Neural-network predictions for real and hypothetical materials (not calculations):

We ran ML-r²SCAN on NaScCr2S2O6 in I-4m2 and found that its hole mass is 2.57 m_e. When Ra2PbTiO6 in Amm2 is calculated with ML-r²SCAN, the hole mass is 1.86 m_e. When AgCuIn2Sn2S8 in Imm2 is calculated with ML-r2SCAN+rVV10, averaged at 300 K, the mean hole mass is 1.37 mₑ. When Cs2Cu2HfP4 in C222 is calculated with ML-r2SCAN+rVV10, the hole mass is 0.70 m_e. We ran ML-r²SCAN on Ta3V3Te2O21 in Ama2 and found that its hole mass is 5.7 m_e. When Tl2HgGeSe4 in I-42m is calculated with ML-r2SCAN+rVV10, the hole mass is 0.59 m_e. We ran ML-r²SCAN on AgZnAlO3 in P212121 and found that its hole mass is 3.8 m_e. When Li2BeF4 in Pnma is calculated with ML-r2SCAN+rVV10, the hole mass is 7.6 m_e. We ran ML-r²SCAN on YGaTe3 in Ama2 and found that its hole mass is 0.52 m_e. We ran ML-r²SCAN on LuZn3InO6 in R3m and found that its hole mass is 2.45 m_e. When MnSb2VO6 in P1 is calculated with ML-r2SCAN+U, the hole mass is 4.4 m_e. When Gd3Bi5O12 in I-43m is calculated with ML-r²SCAN, the hole mass is 5.9 m_e.